Estimates for ideal, clean interfaces

With ML-predicted r²SCAN+rVV10, we obtain for the Fm$\bar{3}$m ZrN (100)/P2$_{1}$3 OsSi (100) interface (remark: this method failed a lab check: work of separation) a work of separation of 3.97 J/m².
Calculations on P-3m1 Sb2Te(0001) on P42/mnm IrO2(110) with ML-predicted r²SCAN+rVV10 yield a work of separation of 1.49 J/m².
Calculations on Pbam Ru5Si3(010) on P-3m1 Ta2C(01-11) with ML-predicted r²SCAN+rVV10 yield a work of separation of 4.12 J/m².
With ML-predicted r²SCAN+rVV10, we obtain for the P4/mmm MnIr (110)/Cmcm ZrGe$_{2}$ (001) interface a work of separation of 3.45 J/m².
With ML-predicted r²SCAN+rVV10, we obtain for Au (001)/corundum-structured In$_{2}$O$_{3}$ (11$\bar{2}$0) (remark: this method failed a lab check: a work of adhesion's change between two substrates) a work of separation of 1.09 J/m².
Calculations on the I4$_{1}$md NbAs (103)/Fd$\bar{3}$m MgCu$_{2}$ (100) interface with ML-predicted r²SCAN+rVV10 yield a work of separation of 2.21 J/m².
Calculations on the P6$_{3}$/mmc RhTe (10$\bar{1}$0)/P6$_{3}$/mmc Os (0001) interface with ML-predicted r²SCAN+rVV10 yield a work of separation of 2.74 J/m².
Calculations on the P4/nmm Ta$_{2}$Se (001)/Fd$\bar{3}$m LaRu$_{2}$ (100) interface with ML-predicted r²SCAN+rVV10 yield a work of separation of 1.48 J/m².
Calculations on Im-3m Ta(110) on Fm-3m MgO(100) with ML-predicted r²SCAN+rVV10 (remark: this method failed a lab check: work of separation) yield a work of separation of 0.9 J/m².
With ML-predicted r²SCAN+rVV10, we obtain for the Cmcm Y$_{3}$Ge$_{4}$ (001)/Pnma Co$_{2}$Si (101) interface a work of separation of 3.21 J/m².
Calculations on the P6/mmm LaCu$_{2}$ (0001)/Pm$\bar{3}$m CoGa (110) interface with ML-predicted r²SCAN+rVV10 yield a work of separation of 2.75 J/m².
With ML-predicted r²SCAN+rVV10, we obtain for the Fd$\bar{3}$m LaPt$_{2}$ (110)/Ia$\bar{3}$ Ho$_{2}$O$_{3}$ (110) interface (remark: this method failed a lab check: work of separation) a work of separation of 1.83 J/m².
Calculations on the P6$_{3}$/mmc Hf$_{2}$S (0001)/Fm$\bar{3}$m KH (100) interface with ML-predicted r²SCAN+rVV10 (remark: this method failed a lab check: work of separation) yield a work of separation of 0.63 J/m².
Calculations on R-3m Sb2Te3(0001) on F-43m ZnS(110) with ML-predicted r²SCAN+rVV10 yield a work of separation of 0.27 J/m².
With ML-predicted r²SCAN+rVV10, we obtain for Cmcm VB(010) on I4/mmm In(101) a work of separation of 3.14 J/m².
With ML-predicted r²SCAN+rVV10, we obtain for the R$\bar{3}$m GaGeTe (0001)/I4/mmm Ba$_{3}$In$_{2}$O$_{6}$ (001) interface a work of separation of 0.28 J/m².
With ML-predicted r²SCAN+rVV10, we obtain for Pm-3m TbZn(100) on Pbcn BiVO4(010) (remark: this method failed a lab check: work of separation) a work of separation of 3.2 J/m².
Calculations on the P6$_{3}$/mmc Ti$_{2}$GaN (0001)/P4/mmm TiAl (001) interface with ML-predicted r²SCAN+rVV10 yield a work of separation of 4.47 J/m².
With ML-predicted r²SCAN+rVV10, we obtain for the P4/mmm FePt (001)/P$\bar{3}$m1 Sm$_{2}$O$_{2}$S (01$\bar{1}$1) interface (remark: this method failed a lab check: work of separation) a work of separation of 2.13 J/m².
With ML-predicted r²SCAN+rVV10, we obtain for the P4/mbm Mo$_{3}$B$_{2}$ (110)/Fm$\bar{3}$m ZrB$_{12}$ (110) interface a work of separation of 5.07 J/m².
Calculations on the P2$_{1}$/m TaSe$_{3}$ (001)/Fm$\bar{3}$m GeTe (110) interface with ML-predicted r²SCAN+rVV10 (remark: this method failed a lab check: work of separation) yield a work of separation of 0.41 J/m².
With ML-predicted r²SCAN+rVV10, we obtain for Ag (111)/CoSi (110) (remark: this method has passed no lab check, and failed one on pairs that react) a work of separation of 2.07 J/m².
With ML-predicted r²SCAN+rVV10, we obtain for the Pm$\bar{3}$n V$_{3}$Sb (110)/Pm$\bar{3}$m YB$_{6}$ (110) interface a work of separation of 5.51 J/m².
Calculations on the Im$\bar{3}$m K (110)/P$\bar{6}$m2 MoP (0001) interface with ML-predicted r²SCAN+rVV10 yield a work of separation of 1.59 J/m².
With ML-predicted r²SCAN+rVV10, we obtain for the Pm$\bar{3}$m LaMg (111)/Pm$\bar{3}$m ZrIr$_{3}$ (111) interface a work of separation of 3.72 J/m².
Calculations on P63/mmc Ti3AlC2(0001) on F-43m BN(110) with ML-predicted r²SCAN+rVV10 (remark: this method failed a lab check: work of separation) yield a work of separation of 3.75 J/m².
With ML-predicted r²SCAN+rVV10, we obtain for I41md NbAs(001) on F-43m InAs(110) (remark: this method failed a lab check: work of separation) a work of separation of 2.54 J/m².
Calculations on the Fd$\bar{3}$m LiGa (111)/I4$_{1}$/amd Sn (101) interface with ML-predicted r²SCAN+rVV10 yield a work of separation of 1.12 J/m².
Calculations on the Pm$\bar{3}$m LaCd (111)/P3$_{1}$21 GeO$_{2}$ (10$\bar{1}$0) interface with ML-predicted r²SCAN+rVV10 (remark: this method failed a lab check: work of separation) yield a work of separation of 3.87 J/m².
Calculations on the P6$_{3}$/mmc Nd (0001)/Fm$\bar{3}$m RbBr (100) interface with ML-predicted r²SCAN+rVV10 (remark: this method failed a lab check: work of separation) yield a work of separation of 0.28 J/m².
With ML-predicted r²SCAN+rVV10, we obtain for Fm-3m ScSb(100) on F-43m InAs(100) (remark: this method failed a lab check: work of separation) a work of separation of 1.23 J/m².
With ML-predicted r²SCAN+rVV10, we obtain for the P6$_{2}$22 NbSi$_{2}$ (0001)/P6$_{3}$/mcm Ti$_{5}$Si$_{3}$ (0001) interface a work of separation of 3.54 J/m².